Estimated by a model fitted to DFT

{"compound": "gold (100) (Fm3̄m) on a silicon disulfide (010) (Ibam) substrate", "method": "ML-predicted r2SCAN+rVV10", "remark": "this method failed a lab check: work of separation", "work of separation [J/m²]": 0.4}
{"compound": "tantalum (100) (Im3̄m) on a Gd₂BiO₂ (103) (I4/mmm) substrate", "method": "ML-predicted r2SCAN+rVV10", "work of separation [J/m²]": 2.8}